Task: estimate the ML-r2SCAN+rVV10 with HSE06 band edges result for cubic Ti₂C(110)/tetragonal CuInS₂(101) (remark: this method failed a lab check).
Answer: barrier height ΦBn 0.22 eV

Task: estimate the ML-r2SCAN+rVV10 with HSE06 band edges result for P63/mmc Zr2InN(0001) on P21/m HfSe3(001) (remark: this method failed a lab check).
Answer: barrier height ΦBn -0.12 eV